Machine-learning estimates for known or invented materials (not calculations):

Q: What does ML-DFT (r2SCAN) give for a Pt2Si/AlP(001) Schottky contact?
A: The interface energy per unit area is 0.71 J m-2.